Surrogate-model predictions for real and hypothetical materials (not first-principles results):

ML-r2SCAN+rVV10 run on Al5In35Sb6As34 [P-4] finished: magnetic moment = 0.000 μB per atom
ML-rev-vdW-DF2 run on Y2SeBr2 [P3m1] finished: magnetic moment = 0.000 μB per atom
ML-r2SCAN+rVV10 run on Ga2SiTe3SeF2 [Pmn21] finished: magnetic moment = 0.000 μB per atom
ML-hybrid DFT (HSE06) run on Rb2LiBiO3 [P213] finished: magnetic moment = 0.000 μB per atom
ML-hybrid DFT (HSE06) run on Rb2HBiO3 [P213] finished: magnetic moment = 0.000 μB per atom
ML-DFT (PBEsol) run on La8PdPt3O20 [P21] finished: magnetic moment = 0.000 μB per atom
ML-r2SCAN+rVV10 run on Ag2PbZnS4 [I-4] finished: magnetic moment = 0.000 μB per atom
ML-r2SCAN+rVV10 run on Rb2TiTe3 [Cmcm] finished: magnetic moment = 0.000 μB per atom
ML-DFT (r2SCAN) run on K2RbAlO3 [Cmme] finished: magnetic moment = 0.000 μB per atom
ML-r2SCAN+U run on Sr2MnWO6 [C2/m] finished: magnetic moment = 0.000 μB per atom
ML-r2SCANh run on Th2MgZnSb2N2 [P-4m2] finished: magnetic moment = 0.000 μB per atom
ML-r2SCAN+rVV10 run on CaV4Ga2S11 [Cm] finished: magnetic moment = 0.276 μB per atom